Surrogate-model predictions

rutile GeO$_{2}$ (space group No. 136), (Sn$_{Ge}$ + Ca$_{Ge}$) complex by surrogate hybrid DFT (HSE06) -> association energy for (Ca$_{Ge}$–Sn$_{Ge}$)[-] formed from Ca$_{Ge}$[-] + Sn$_{Ge}$[0] (energy cost of separating the pair) 0.05 eV
HfO2 (space group P21/c), Se migration by the vacancy mechanism, monoclinic, on O's site, paired with a vacancy of O, charge +2 by ML-estimated DFT (r2SCAN) -> migration barrier 2.72 eV
zinc-blende AlAs (space group F-43m), Hf on Al's site next to interstitial Li by surrogate hybrid DFT (HSE06) (remark: shallow levels aren't counted) -> donor level (+/0) above E$_{v}$ 1.94 eV
AlN, (La$_{Al}$ + C$_{N}$) complex by estimated hybrid DFT (HSE06) -> association energy for (C$_{N}$–La$_{Al}$)[4+] formed from C$_{N}$[3+] + La$_{Al}$[+] (energy cost of separating the pair) 1.99 eV
wurtzite GaN (space group P63mc), Be on Ga's site next to Mo on Ga's site by ML-estimated hybrid DFT (HSE06) (remark: shallow levels aren't counted) -> donor level (+/0) above E$_{v}$ 1.99 eV
SiC (space group P63mc), Lu migration by the vacancy mechanism, 4H, on Si's site, paired with a vacancy of Si, charge +3 by estimated DFT (r2SCAN) -> migration barrier 5.05 eV
sapphire (Al$_{2}$O$_{3}$), (P$_{O}$ + Li$_{Al}$) complex by ML-predicted hybrid DFT (HSE06) -> association energy for Fermi energy at mid-gap (energy cost of separating the pair) -0.02 eV
diamond (C), (N$_{i}$ + Ca$_{C}$) complex by ML-predicted hybrid DFT (HSE06) -> association energy for Fermi energy at the conduction band edge (energy cost of separating the pair) -0.36 eV